Surrogate-model predictions

Crystal  Theory  Remark  Work of separation [J/m²]
P63/mmc Hf(0001)/I41md NbAs(101) interface  ML-predicted r2SCAN+rVV10  -  3.77
Sb(0001) bonded to C-terminated Ti3AlC(001)  ML-predicted r2SCAN+rVV10  this method has passed no lab check, and failed one on pairs that react  1.2
P63/mmc NiSb(0001)/P6/mmm YB2(11-20) interface  ML-predicted r2SCAN+rVV10  -  3.51
Pm-3m MgAu(111)/Pm-3m TaIr3(110) interface  ML-predicted r2SCAN+rVV10  -  3.78